Rough figures, taken from calculations and perturbed at random.

The approximate r2SCAN with HSE06 band edges prediction for the n-type SBH of the interface between Be and β-Ga2O3 (001) (remark: this method failed its lab check) is -0.15 eV.
Next is the interface between V and AlGaN2 (000-1) (remark: this method failed its lab check), where approximate r2SCAN with HSE06 band edges puts the n-type SBH at about 2.1 eV.
The predicted n-type SBH for Ti on GaP(001) (remark: this method failed a lab check: a barrier's change between two contacts on one III–V crystal; this method failed a lab check: a barrier's change between two nitrides or other such compounds on Si or Ge), using approximate r2SCAN with HSE06 band edges, is about 1.1 eV.
If approximate r2SCAN+rVV10 with HSE06 band edges is used for the Au (111)/SnO2 (101) interface, the resulting n-type SBH is about -0.7 eV.
For the n-type SBH for the TaS2 (0001) [P63/mmc]/MgPSe3 (0001) [R-3] interface (remark: this method failed a lab check: a barrier's change between two metals on one substrate), the approximate r2SCAN+rVV10 with HSE06 band edges value is about 2.1 eV.
Within the approximate r2SCAN with HSE06 band edges approximation, the n-type SBH for WN on diamond(001) (remark: this method failed its lab check) takes the value 3.44 eV.
Within approximate r2SCAN+rVV10 with HSE06 band edges, the n-type SBH for monolayer SnS2/Ag (110) (remark: this method failed a lab check: a barrier's change between two contacts, against spectra) comes to about 0.0 eV.
Estimated n-type SBH for CoSn2 on GaAs(110) (remark: this method failed its lab check) (approximate r2SCAN with HSE06 band edges): about 0.50 eV.
Estimated n-type SBH for Ti2AlC on GaSb(110) (remark: this method failed a lab check: a barrier's change between two contacts on one III–V crystal; this method failed a lab check: a barrier's change between two nitrides or other such compounds on Si or Ge) (approximate r2SCAN with HSE06 band edges): 0.8 eV.
If approximate r2SCAN+rVV10 with HSE06 band edges is used for monolayer ZrNCl/Ru (10-10) (remark: this method failed a lab check: a barrier's change between two contacts, against spectra), the resulting n-type SBH is about -0.21 eV.
In the case of the interface between TiGe2 and CdSe (000-1) (remark: this method failed a lab check: a barrier's change between two contacts on one III–V crystal; this method failed a lab check: a barrier's change between two nitrides or other such compounds on Si or Ge), the n-type SBH from approximate r2SCAN with HSE06 band edges is about 0.39 eV.
The n-type SBH that approximate r2SCAN+rVV10 with HSE06 band edges assigns to Pm-3m Ti3InN(100) on P-4m2 HgCdTe2(001) [zincblende (100)] (remark: this method failed a lab check: a barrier's change between two metals on one substrate) is about -0.38 eV.
With approximate r2SCAN with hybrid band edges, the conduction band offset (Zr1O1.71N0.19 minus SiGe3) for the SiGe3/amorphous ZrO1.71N0.19 interface (remark: a learned potential made the glass; this method failed its lab check) is about 1.6 eV.
For the Al (100) [Fm-3m]/CrSi2 (10-10) [P6222] interface (remark: this method failed a lab check: a barrier's change between two metals on one substrate), the n-type SBH expected from approximate r2SCAN+rVV10 with HSE06 band edges is about 1.55 eV.
Question: For the Ti9Se2 (010) [Pbam]/GeTe (100) [Fm-3m] interface (remark: this method failed a lab check: a barrier's change between two metals on one substrate), what is the n-type SBH in approximate r2SCAN+rVV10 with HSE06 band edges? Answer: -0.04 eV.
Going by approximate r2SCAN with HSE06 band edges, the n-type SBH for the interface between Ta and BAs (110) (remark: this method failed a lab check: a barrier's change between two contacts on one III–V crystal; this method failed a lab check: a barrier's change between two nitrides or other such compounds on Si or Ge) should be 0.9 eV.
With exchange and correlation described by approximate r2SCAN with HSE06 band edges, the n-type SBH for the interface between ReSi and Si (110), with Ga segregated at the interface (remark: this method failed its lab check) is 0.65 eV.
Note on WGe2 on CdZnTe2(001) (remark: this method failed a lab check: a barrier's change between two contacts on one III–V crystal; this method failed a lab check: a barrier's change between two nitrides or other such compounds on Si or Ge): n-type SBH with approximate r2SCAN with HSE06 band edges is about 0.11 eV.
